ML-r2SCAN+U gives the (010) face of orthorhombic indium chromium fluoride (In3CrF6) (No. 31) a VBM depth below vacuum of 5.04 eV.